ML-r2SCAN+rVV10 gives one selenium and one aluminum atom with their lattice sites swapped in AgAlSe2 in P3m1 (charge: 0) an energy to exchange two nearby atoms of 3.41 eV. ML-DFT (r2SCAN) gives RbMnO4 in Pnma a mean electron mass of 7.8 electron masses. ML-r2SCAN+rVV10 predicts that amorphous Si52La31Ti12Ca5 oxide (remark: a learned potential made the glass) has a formation energy of -3.31 eV/atom. ML-DFT (r2SCAN) gives crystalline Mo3WN4 in contact with a-Al2O3 (remark: a learned potential made the glass; this method failed a lab check) an effective work function of 4.26 eV. ML-r2SCAN+rVV10 with HSE06 band edges predicts that BiOBr monolayer supported on PdTe2 (remark: this method failed a lab check) has an electron barrier of -0.07 eV. ML-r2SCAN with HSE06 band edges predicts that S vacancy in CdS in I-42d (in the growth that favours it most) (remark: further charges may be stable) has a formation energy with Fermi level in mid gap of 1.08 eV. ML-HSE06+SOC predicts that ZnS0.625Te0.375/GaAs on GaAs0.875P0.125(001) (remark: this method failed a lab check) has a hole barrier from the first layer into the second of -0.44 eV. ML-r2SCAN+U gives Cu2Ti2SnO8 in C2/m a shear modulus of 58 GPa. ML-r2SCAN+rVV10 predicts that a (101) slab of MoSeI in P4_2/mmc has a surface energy of 0.40 J/m². ML-r2SCAN+rVV10 predicts that P63/mmc BN(0001) on Pm-3m HoMg(100) (remark: this method failed a lab check) has a work of separation of 0.71 J/m². ML-DFT (r2SCAN) gives Pa2InAl3 in P6_3/mmc a predicted band gap of 0.00 eV. ML-DFT (r2SCAN) predicts that Ni3H in P-4m2 has a bulk modulus of 216 GPa. ML-DFT (r2SCAN) gives a (10-1) slab of Ta3Ni4 in C2/m a surface energy of 2.68 J/m². ML-HSE06+SOC predicts that the GaAsSb (Sb content 62.5%)–HgCdSe (Hg content 18.75%) heterointerface on a (110) ZnTe substrate (remark: this method failed a lab check) has a hole barrier from the first layer into the second of 1.14 eV. ML-r2SCAN with HSE06 band edges predicts that a zinc monovacancy (V(Zn)) in ZnSnSiO5 in P-1 (under the most favorable growth conditions for the defect) (remark: further charges may be stable) has a formation energy with Fermi level in mid gap of 2.85 eV. ML-r2SCAN+rVV10 gives glassy Sn0.63Zn0.2Ga0.17Ox (remark: a learned potential made the glass) a Young's modulus of 124 GPa.